Machine-learning estimates, not calculations

| formula | theory | remark | work of separation [J/m²] |
|---|---|---|---|
| rhombohedral barium titanate (11-20)/antimony trisulfide (100) interface | ML-r2SCAN+rVV10 | - | 0.55 |
| titanium nitride (001)/Ti-terminated 211 MAX-type Ti2GaC(0001) stack | ML-r2SCAN+rVV10 | this method has passed no lab check, and failed one on pairs that react | 2.99 |
| LaRh(001)/magnesium cyanamide (01-12) interface | ML-r2SCAN+rVV10 | this method failed a lab check: work of separation | 0.81 |
| holmium(10-10)/cobalt digermanide (110) interface | ML-r2SCAN+rVV10 | - | 3.7 |
| ruthenium aluminide (100)/niobium diselenide (0001) interface | ML-r2SCAN+rVV10 | - | 2.73 |
| divanadium carbide (110)/zirconium silicon sulfide (001) interface | ML-r2SCAN+rVV10 | - | 2.57 |
| dimolybdenum carbide (101)/dihafnium sulfide (0001) interface | ML-r2SCAN+rVV10 | - | 5.01 |
| I-42m V3S(110) on Fm-3m HfN(100) | ML-r2SCAN+rVV10 | - | 3.73 |
| ThNi2(10-10)/cubic lead titanate (100) interface | ML-r2SCAN+rVV10 | this method failed a lab check: work of separation | 3.45 |
| Y(0001) on NaTaO3(001) (orthorhombic perovskite structure) | ML-r2SCAN+rVV10 | this method failed a lab check: a work of adhesion's change between two substrates | 1.92 |
| silica(101) [P41212]/Sr4P2O(101) interface | ML-r2SCAN+rVV10 | - | 2.74 |
| I41/amd WB(001) on Im-3m Ta(100) | ML-r2SCAN+rVV10 | - | 5.02 |
| vanadium(110)/platinum(111) interface | ML-r2SCAN+rVV10 | - | 6.67 |
| R-3m Bi(0001) on Pm-3m YbIn(111) | ML-r2SCAN+rVV10 | - | 1.06 |
| silicon(110)/calcium zirconate (010) interface | ML-r2SCAN+rVV10 | - | 1.55 |
| tantalum diboride (0001)/KNdS2(0001) interface | ML-r2SCAN+rVV10 | this method failed a lab check: work of separation | 0.65 |